Machine-learning estimates for materials that may not exist:

Calculations on glassy Hf0.76Si0.12Zr0.12O0.76N0.83 with ML-r2SCAN+rVV10 (remark: a learned potential made the glass) yield a ρ of 8.8 g/cc.

Calculations on amorphous Ge4S72Se24 with ML-r2SCAN+rVV10 (remark: a learned potential made the glass) yield a ρ of 2.6 g/cc.

Calculations on glassy Si0.81Al0.1Zr0.09O1.42N0.35 with ML-r2SCAN+rVV10 (remark: a learned potential made the glass) yield a ρ of 2.7 g/cc.

With ML-DFT-r2SCAN, we obtain for melt-quenched amorphous Fe83B14Al3 (remark: a learned potential made the glass) a ρ of 7.3 g/cc.

Calculations on amorphous Cr50La31Ti12Si7 oxide with ML-r2SCAN+rVV10 (remark: a learned potential made the glass) yield a ρ of 4.9 g/cc.

With ML-r2SCAN+rVV10, we obtain for amorphous Sb25As8Ge11Te56 (remark: a learned potential made the glass) a ρ of 5.7 g/cc.

Calculations on glassy Ga0.59B0.17Zr0.13Si0.11O0.7N0.62 with ML-r2SCAN+rVV10 (remark: a learned potential made the glass) yield a ρ of 4.6 g/cc.

Calculations on melt-quenched amorphous B30Fe29Co25Al16 with ML-DFT-r2SCAN (remark: a learned potential made the glass) yield a ρ of 6.5 g/cc.